Rough figures, taken from calculations and perturbed at random.

Modelling the Al-for-Ga or Al-for-In substitution at the heterointerface of In₀.₂₅Ga₀.₇₅N on (0001)-oriented GaN (2D concentration of 2.85×10¹⁴ atoms per cm²) with approximate HSE06, one finds that the shift of the band offsets (In0.25Ga0.75N less GaN) is 0.04 eV.
The approximate r2SCAN prediction for the shift of the band offsets (InAs less GaSb) of Bi_Sb at the InAs/GaSb(001) interface (2D concentration of 1.33×10¹⁴ atoms per cm²) is about -0.01 eV.
The value we adopt for the approximate r2SCAN shift of the band offsets (In0.25Ga0.75As less GaAs) of the B-for-Ga or B-for-In substitution at the heterointerface of In₀.₂₅Ga₀.₇₅As on (001)-oriented GaAs (2D concentration of 1.56×10¹⁴ atoms per cm²) is 0.00 eV.
Applied to the In-for-Al or In-for-Ga substitution at the heterointerface of Al₀.₅Ga₀.₅As on (001)-oriented GaAs (2D concentration of 0.78×10¹⁴ atoms per cm²), approximate r2SCAN gives the shift of the band offsets (Al0.5Ga0.5As less GaAs) as 0.0 eV.
Entry for the O interstitial at the interface between Ge and the Si(001) substrate (2D concentration of 1.69×10¹⁴ atoms per cm²) (remark: a nearly equal site gives another shift): approximate r2SCAN shift of the band offsets (Ge less Si) = about 0.03 eV.
We consider the Al-for-Ga or Al-for-In substitution at the heterointerface of In₀.₅Ga₀.₅P on (001)-oriented GaAs (2D concentration of 0.78×10¹⁴ atoms per cm²), for which the approximate r2SCAN shift of the band offsets (In0.5Ga0.5P less GaAs) is about -0.01 eV.
Question: For O as an interstitial at the interface of GaAs on Ge(001) (1.55×10¹⁴ per cm²) (remark: a nearly equal site gives another shift), what is the shift of the band offsets (GaAs less Ge) in approximate HSE06? Answer: 0.1 eV.
The approximate r2SCAN result for the shift of the band offsets (Ge less Si) of Pb substituting for Ge or Si at the Ge/Si(001) heterointerface (2D concentration of 0.84×10¹⁴ atoms per cm²) is about -0.01 eV.
With the approximate r2SCAN functional, the shift of the band offsets (GaAs less Ge) for Pb in place of Ge at the interface of GaAs on Ge(110) (1.46×10¹⁴ per cm²) works out to about 0.04 eV.
We report the approximate r2SCAN shift of the band offsets (GaP less Si) for Sn in place of Si at the interface of GaP on Si(001) (1.69×10¹⁴ per cm²) as about 0.05 eV.
Approximate HSE06 shift of the band offsets (In0.25Ga0.75As less GaAs) for N_As at the In₀.₂₅Ga₀.₇₅As/GaAs(001) interface (2D concentration of 1.56×10¹⁴ atoms per cm²): about 0.0 eV.
The shift of the band offsets (Si0.75Ge0.25 less Si) that approximate r2SCAN assigns to N substituting for Ge or Si at the Si₀.₇₅Ge₀.₂₅/Si(001) heterointerface (2D concentration of 0.84×10¹⁴ atoms per cm²) (remark: another sort of site lies lower; the alloy is an ordered stand-in; a nearly equal site gives another shift) is 0.01 eV.
[approximate HSE06] The shift of the band offsets (AlAs less GaAs) for the B-for-Al or B-for-Ga substitution at the heterointerface of AlAs on (001)-oriented GaAs (2D concentration of 1.56×10¹⁴ atoms per cm²) is about 0.0 eV.
We consider C in place of Ge or Si at the interface of Si0.5Ge0.5 on Si(111) (1.95×10¹⁴ per cm²) (remark: the alloy is an ordered stand-in), for which the approximate r2SCAN shift of the band offsets (Si0.5Ge0.5 less Si) is about -0.09 eV.
For substitutional Sc on the Al, Ga or In site at the In₀.₅Al₀.₅As/In₀.₅Ga₀.₅As(001) heterointerface (2D concentration of 1.44×10¹⁴ atoms per cm²), we find the approximate r2SCAN shift of the band offsets (In0.5Al0.5As less In0.5Ga0.5As) to be about 0.03 eV.
If approximate r2SCAN is used for Sc in place of Ga or In at the interface of In0.5Ga0.5P on GaAs(001) (1.56×10¹⁴ per cm²), the resulting shift of the band offsets (In0.5Ga0.5P less GaAs) is about 0.01 eV.
The approximate r2SCAN functional places the shift of the band offsets (In0.25Ga0.75As less GaAs) for the Sc-for-Ga or Sc-for-In substitution at the heterointerface of In₀.₂₅Ga₀.₇₅As on (001)-oriented GaAs (2D concentration of 0.78×10¹⁴ atoms per cm²) at -0.02 eV.
